Surrogate-model predictions

HfSiO4 [I41/amd], Ga migration by the vacancy mechanism, zircon-type, on O's site, paired with a vacancy of O, charge -1 by estimated DFT-HSE06 -> migration barrier 3.57 eV